At the ML-PBEsol level, a (081) slab of Ti₂Cu₅Ge (space group Cmmm) shows a specific surface energy of 1.84 J m-2.

At the ML-r²SCAN+rVV10 level, amorphous Al62Zn23Ni15 oxide (remark: a learned potential made the glass) shows a formation energy relative to the pure elements of -2.71 eV atom⁻¹.

According to ML-r²SCAN+rVV10, a (001) slab of BiOBr (space group P4/nmm) has an ionization potential (IP) of 7.42 eV.

According to ML-r2SCAN, a dilute solid solution of rhodium in Hf (space group P6₃/mmc) has a solution energy relative to the elemental solute of -0.20 eV.